Rough figures, taken from calculations and perturbed at random

## rock-salt MgO, 0 state of mobile interstitial He
approximate HSE06 results
rate-limiting migration barrier (in all three dimensions): 0.49 eV

## Ga2O3, interstitial Ta with charge +5, β-phase
approximate r2SCAN results
remark: In r2SCAN a form with the displaced host atom further from the guest, or the host further rearranged, lies up to 0.3 eV below the lowest compact form; The r2SCAN search in 240 sites also met a path whose top is at only about 1.6 eV
energy barrier for diffusion (excluding formation) (along [0 1 0]): 2.52 eV

## In2O3, K_int carrying total charge +1, bixbyite
approximate r2SCAN results
migration enthalpy (in all three dimensions): 2.07 eV

## zinc-blende AlAs, mobile interstitial Co in the +1 charge state, unpaired electrons: 2
approximate r2SCAN results
migration enthalpy (in all three dimensions): 0.93 eV

## LaAlO3, As in interstitial configuration, q = -1, rhombohedral
approximate HSE06 results
remark: r2SCAN's barrier changed by -0.35 eV from the smaller supercell to the larger, so it may not be converged in the cell's size
migration barrier (in all three dimensions): 1.03 eV

## SiC (P63mc), Al migration by the interstitial mechanism, 4H, charge +3
approximate r2SCAN results
hopping barrier for long-range diffusion (within the (0 0 1) plane): 2.34 eV

## SnO2 (P42/mnm), N(i)(+1), rutile, unpaired electrons: 2
approximate r2SCAN results
remark: If the spin changes on the way, to 0 unpaired electrons, the barrier in r2SCAN could be as low as 1.06 eV; If the spin changes on the way, to 0 unpaired electrons, the barrier in HSE06 could be as low as 1.03 eV
migration enthalpy (along [1 -1 0]): 0.98 eV

## AlN (P63mc), La interstitial, q = +3, wurtzite
approximate HSE06 results
remark: In r2SCAN a form with the displaced host atom further from the guest, or the host further rearranged, lies up to 1.0 eV below the lowest compact form
migration barrier (within the (0 0 1) plane): 1.55 eV